formula, theory, remark, n-type barrier height [eV]
Ru2B3 deposited on GaN(10-10), ML-r2SCAN with HSE06 band edges, this method failed a lab check, 0.84
ScAu on Ge(001), ML-r2SCAN with HSE06 band edges, this method failed a lab check, 0.25
"Re2P deposited on Si(110), with interfacial Li", ML-r2SCAN with HSE06 band edges, this method failed a lab check, 0.38
Cr deposited on 3C-SiC(110), ML-r2SCAN with HSE06 band edges, this method failed a lab check, 0.45
Zr2Ag on 6H-SiC(000-1), ML-r2SCAN with HSE06 band edges, this method failed a lab check, 1.07
La on ZnO(0001), ML-r2SCAN with HSE06 band edges, this method failed a lab check, -0.10
La4Rh3 deposited on AlN(000-1), ML-r2SCAN with HSE06 band edges, this method failed a lab check, 2.76
MgAg deposited on Ga2AsP(001), ML-r2SCAN with HSE06 band edges, this method failed a lab check, 1.01
AuCu3 deposited on ZnTe(001), ML-r2SCAN with HSE06 band edges, this method failed a lab check, 1.21
RhO2 deposited on α-Ga2O3(11-20), ML-r2SCAN with HSE06 band edges, this method failed a lab check, 2.18
ScGa deposited on 4H-SiC(000-1), ML-r2SCAN with HSE06 band edges, this method failed a lab check, 1.27
ZrIr2 deposited on AlGaAs2(001), ML-r2SCAN with HSE06 band edges, this method failed a lab check, 0.72
Ni2P on CdSe(0001), ML-r2SCAN with HSE06 band edges, this method failed a lab check, 0.01
Zr3Si2 deposited on Ge(001), ML-r2SCAN with HSE06 band edges, this method failed a lab check, 0.47
Na on AlN(0001), ML-r2SCAN with HSE06 band edges, this method failed a lab check, 1.66
FeGe deposited on c-BN(001), ML-r2SCAN with HSE06 band edges, this method failed a lab check, 3.19
"VNi2 deposited on Si(001), with interfacial Te", ML-r2SCAN with HSE06 band edges, this method failed a lab check, 0.41
Sm deposited on 4H-SiC(0001), ML-r2SCAN with HSE06 band edges, this method failed a lab check; 4f levels left out, 1.08
Pd5In3 deposited on BP(001), ML-r2SCAN with HSE06 band edges, this method failed a lab check, 1.35
ScGe deposited on c-BN(110), ML-r2SCAN with HSE06 band edges, this method failed a lab check, 2.93
Li deposited on ZnO(000-1), ML-r2SCAN with HSE06 band edges, this method failed a lab check, -0.33
VIr deposited on Si(111), ML-r2SCAN with HSE06 band edges, this method failed a lab check, 0.61
"TiIr3 on Si(111), with segregated C", ML-r2SCAN with HSE06 band edges, this method failed a lab check, 0.68
YRh5 deposited on SiGe(110), ML-r2SCAN with HSE06 band edges, this method failed a lab check, 0.75
NbB on GaN(000-1), ML-r2SCAN with HSE06 band edges, this method failed a lab check, 0.20
RuGa deposited on O-terminated diamond(001), ML-r2SCAN with HSE06 band edges, this method failed a lab check, 3.55
Na deposited on AlGaN2(0001), ML-r2SCAN with HSE06 band edges, this method failed a lab check, 0.84
VIr deposited on ZnSe(110), ML-r2SCAN with HSE06 band edges, this method failed a lab check, 0.80
Ta2Ni deposited on diamond(001), ML-r2SCAN with HSE06 band edges, this method failed a lab check, 4.03
ScIr on diamond(001), ML-r2SCAN with HSE06 band edges, this method failed a lab check, 4.32
RhTe on β-Ga2O3(010), ML-r2SCAN with HSE06 band edges, this method failed a lab check, 1.11
Ni3B deposited on Ge(111), ML-r2SCAN with HSE06 band edges, this method failed a lab check, 0.62